orthorhombic TaFe₂₄Si₅ (Imma); ML-DFT-r2SCAN; mean linear thermal expansion at 300 K 10.6 ppm/K
orthorhombic NdY₃AlC₉N₁₇ (Pmc2₁); ML-DFT-r2SCAN; mean linear thermal expansion at 300 K 5.1 ppm/K
hexagonal Ti₂Ga₂C (P6₃/mmc); ML-r²SCAN, quasi-harmonic to first order; mean linear thermal expansion at 300 K by r2SCAN 8.9 10⁻⁶/K
monoclinic Ba₃Zn₂O₅ (C2/m); ML-r²SCAN, quasi-harmonic to first order; mean linear thermal expansion at 300 K by r2SCAN 13.1 10⁻⁶/K
monoclinic Cs₂Pt(IO₃)₆ (Cm); ML-r²SCAN, quasi-harmonic to first order; mean linear thermal expansion at 300 K by r2SCAN 17.7 10⁻⁶/K
hexagonal Y₃InN₂ (P6₃/mmc); ML-r²SCAN, quasi-harmonic to first order; mean linear thermal expansion at 300 K by r2SCAN 9.2 10⁻⁶/K
monoclinic Si₃C₁₃ (P2); ML-DFT-r2SCAN; mean linear thermal expansion at 300 K 2.9 ppm/K
monoclinic Y₂NiCoO₆ (P2₁/c); ML-r²SCAN, quasi-harmonic to first order; mean linear thermal expansion at 300 K by r2SCAN 8.4 10⁻⁶/K
LaCeY2SiGe (P4/mmm); ML-DFT-r2SCAN; mean linear thermal expansion at 300 K 10.7 ppm/K
tau-boride V₂Co₂₁B₆; ML-DFT-r2SCAN; mean linear thermal expansion at 300 K 10.4 ppm/K
rhombohedral Ba₃TiO₅ (R3m); ML-r²SCAN, quasi-harmonic to first order; mean linear thermal expansion at 300 K by r2SCAN 12.2 10⁻⁶/K
tetragonal LuFe₄Al₈ (I4/mmm); ML-r²SCAN, quasi-harmonic to first order; mean linear thermal expansion at 300 K by r2SCAN 10.8 10⁻⁶/K